Estimates, from a fitted model

# ML-estimated C_44 [gigapascals]; ML-estimated bulk modulus B [GPa]; ML-estimated volume per atom [Å³ per atom]; ML-estimated room-temperature thermal conductivity [W/m·K]; ML-estimated shear modulus [GPa]
SiMo₅O₂, 100 260 12.93 13.1 104
Ti₂Cd₀.₉₈In₀.₀₂, 68 100 18.33 19.6 47.1
In₀.₄Sc₀.₆N, 110 190 11.74 7.5 121
PbMg₀.₀₆Nb₀.₉₄O₃, 50 100 13.80 1.48 44.5
ZrSn, 45 100 22.4 13.5 51
TiAlGa, 90 110 15.83 30.6 80
ErRh₂Tl₃, 42 100 20.5 15.8 37.1
Dy₃GaSb₄, 26 69 26.9 10.7 35.5